Estimates, from a fitted model

Columns: ML-estimated enthalpy of formation from the elements [eV per atom]; ML-estimated bulk modulus [GPa]
sodium hexafluorogallate is -3.06 47.9
Cu2 Gd2 Ir2 Si2 Sm3 is -0.70 90
H4 In1 N1 O8 Se2 is -0.98 28.9
Lu4 O12 Ti3 is -3.63 190
Ge3 La1 [P63/mmc] is -0.58 67
LiSi2 is -0.12 64
Ca3Se6S2 is -1.22 36.5
CoC is 0.11 267
N1 Sc2 is -1.49 123
Cu5Se3 is -0.20 80
Eu3 Mg8 O27 Rh3 Ta4 is -2.86 165
Au3 Br3 Mn6 O19 V4 is -1.78 63
Ag4 Cl8 I2 Mg1 Pd2 is -0.80 23.7
Br6 K3 La1 is -2.14 14.3
Ba0.78K0.22O2 is -1.96 60
TiAl1.6Zn1.4 is -0.39 104
iron(II) selenate is -1.18 55
Ca1 F1 In1 O4 Si1 is -3.01 111
Si0.02Ge0.98 is -0.03 74
H3 Ho1 S3 is -0.97 37.5
Fe1 I1 O1 is -1.05 35.0
B1 I4 K1 is -0.65 9.2
VAs4 is -0.23 77
Cd1 Co1 [Pbca] is 0.11 100